N₁₇O₇TaZr₁₅ (P1), V_N⁰ by ML-DFT-r2SCAN → vacancy-induced change in total magnetic moment 0.81 μ_B
MoO₉Ra₃Y₂ (C2/m) by ML-r²SCAN shifted to the HSE06 gap → ideal solar cell efficiency for a 0.5 μm thick absorber with direct absorption only 1 %
C₂₂H₁₆Cd₃N₃₀S₆ (P-1) by ML-DFT-r2SCAN → r2SCAN band gap before spin-orbit correction 3.4 eV
Al3Ag3Pd3F2 (Im-3m) by ML-DFT-r2SCAN → reflectance (λ = 650 nm) 63 %
AlTaHgO6 (P42nm) by ML-r²SCAN+U shifted to the HSE06 gap → optical absorption edge at 10 μm⁻¹ (direct transitions only) 2.2 eV
PScY (Pnma) by ML-DFT-r2SCAN → unscreened Drude plasma energy 1.9 eV
AgGe₂Tc₃ (P4/mmm) by ML-DFT-r2SCAN → Drude plasma energy (maximum over directions) 5.5 eV
AuPd₃Sb₈ (R-3) by ML-DFT-r2SCAN → θ_D 249 K